## orthorhombic Ni5Os6In [Immm, orthorhombic]
ML-DFT-r2SCAN results
spin polarisation of current: 7 %

## trigonal NiIrSeO6 [P-31c, trigonal]
ML-r2SCAN+U results
spin polarisation of current: -74 %

## orthorhombic CeAu2C2 [Fddd, orthorhombic]
ML-DFT-r2SCAN results
spin polarisation of current: -23 %

## monoclinic MnNi2Pt8 [C2/m, monoclinic]
ML-DFT-r2SCAN results
spin polarisation of current: 24 %

## trigonal La2Eu3H5F6 [P-3m1, trigonal]
ML-DFT-r2SCAN results
spin polarisation of current: 85 %

## tetragonal PuV12Ni2Bi4Sb [P4/mmm, tetragonal]
ML-r2SCAN+rVV10 results
spin polarisation of current: -10 %

## orthorhombic PdCu5Sb3 [Pmmn, orthorhombic]
ML-DFT-r2SCAN results
spin polarisation of current: 14 %

## Ni2MnCo [Pmmm]
ML-DFT-r2SCAN results
spin polarisation of current: 55 %